# ML estimates for materials that may not exist (not first-principles results)

Calculations on LuHO (space group No. 216) with ML-r2SCAN yield a largest harvesting figure of 0.4 GPa. Calculations on Na2GeSe2 (space group Cmc21) with ML-r2SCAN yield an electron density of states mass of 0.9 m_e. With ML-r2SCAN, we obtain for Ga3Ni2U (space group No. 63) a reflectance (550 nm) of 53 %. Calculations on Ga4AuFe3Y2 (space group No. 115) with ML-r2SCAN yield a unscreened plasma energy of free electrons of 3.2 eV. Calculations on LiY (space group No. 3) with ML-r2SCAN+rVV10 yield an absorption of a small sphere in water (400 to 700 nm) of 28 μm²/μm³. Calculations on C26H28MnN4O12 (space group No. 2) with ML-r2SCAN+rVV10 yield a mean sound speed of 2.6 km/s. With ML-r2SCAN + SOC, we obtain for Cd2Ag2TeO6 (space group No. 12) a conduction spin splitting coefficient α of 0.000 eV Å. Calculations on NbTa3Hf4 (space group No. 139) with ML-r2SCAN yield a resistivity times mean free path along best axis of 6.2 ×10⁻¹⁶ Ω m².